Task: estimate the ML-r2SCAN result for the silver hydride Ag₇H₅ (space group Immm).
Answer: estimated band-gap energy 0.00 eV

Q: What does ML-HSE06 give for amorphous Si57Al37Ti6 oxide (remark: a learned potential made the glass)?
A: The estimated E_g including tail states is 4.66 eV.

Q: What does ML-r2SCAN give for a (1 3 0) slab of V₃CS (space group Cmcm)?
A: The electron work function is 4.09 eV.

Q: What does ML-r2SCAN give for BaRh₂GeP (space group I4mm)?
A: The Drude plasma frequency is 3.53 eV.

Task: estimate the ML-r²SCAN+rVV10 result for Ca2Se3 (space group P-1).
Answer: estimated band-gap energy 1.36 eV

Q: What does ML-r2SCAN give for HfRhPt2 (space group P4/mmm)?
A: The rigidity modulus is 123 GPa.

Q: What does ML-r²SCAN+rVV10 give for Mo(110) on a GaN(10−10) substrate (remark: this method failed a lab check)?
A: The interfacial work of separation is 2.97 J m-2.

Task: estimate the ML-r²SCAN with HSE06 band edges result for the ScAs/AlN(0001) contact (remark: this method failed a lab check).
Answer: Schottky barrier to the conduction band 2.58 eV

Q: What does ML-r²SCAN+rVV10 with HSE06 band edges give for a NbB₂(0001) contact on GeAsSe(001) (remark: this method failed a lab check)?
A: The Schottky barrier to the conduction band is 1.27 eV.

Task: estimate the ML-r²SCAN with HSE06 band edges result for a Be interstitial in MgBe₈C₃N₂ (space group P-3m1) (at the chemical potential limit most favorable to the defect) (remark: further charges may be stable).
Answer: formation energy ΔE_f with the Fermi level at the center of the bandgap 4.13 eV

Task: estimate the ML-HSE06 result for HgInBr (space group P4/nmm).
Answer: estimated band-gap energy 0.00 eV

Task: estimate the ML-r²SCAN+rVV10 result for amorphous Ti83La17 oxide (remark: a learned potential made the glass).
Answer: density ρ 4.46 g/cm^3

Q: What does ML-r2SCAN give for AgTa2Te4 (space group Pmc21)?
A: The formation energy from the elements is -0.32 eV/atom.

Q: What does ML-r²SCAN+rVV10 give for the potassium silver indium phosphide K₂AgInP₂ (space group Ibam)?
A: The m_e* is 0.169 mₑ.

Task: estimate the ML-r²SCAN+rVV10 result for bilayer Sb2SeS2 (remark: this method failed a lab check).
Answer: work of adhesion 0.287 J m-2

Task: estimate the ML-r2SCAN result for a (1 0 1) slab of ε-Mg₂(PO₄)(OH).
Answer: surface formation energy 0.94 J m-2

Task: estimate the ML-r²SCAN with HSE06 band edges result for a substitutional Ti impurity at the Zr site in magnesium zirconium nitride Mg₄ZrN₄ (space group P-1) (remark: further charges may be stable).
Answer: ε(0/-) − E_v 2.65 eV

Q: What does ML-r²SCAN+rVV10 with HSE06 band edges give for In(101) on a Na₂O(111) substrate?
A: The Schottky barrier to the conduction band is 1.45 eV.

Q: What does ML-r²SCAN+rVV10 with HSE06 band edges give for a HfSe₂(0001)/TiS₂(0001) junction?
A: The valence band offset of HfSe₂ with respect to TiS₂ is 0.06 eV.

Task: estimate the ML-HSE06 result for the rubidium potassium plutonium oxide Rb₂KPu₃O₁₂ (space group R-3m).
Answer: estimated band-gap energy 2.64 eV

Q: What does ML-r²SCAN+rVV10 give for a-Al-Ta-O (cation ratio Al:Ta = 77:23) (remark: a learned potential made the glass)?
A: The Young's modulus is 142 GPa.

Q: What does ML-r2SCAN give for SnGe₂Si (space group I-42d) (remark: without LO-TO splitting)?
A: The highest phonon wavenumber at q = 0 (without LO–TO splitting) is 392 cm⁻¹.

Task: estimate the ML-r²SCAN+rVV10 result for SrAgTeCl (space group R-3m).
Answer: m_e* 0.29 mₑ

Task: estimate the ML-r²SCAN+U+rVV10 result for FrRbFe2Cl8 (space group C2/m).
Answer: m_e* 41 mₑ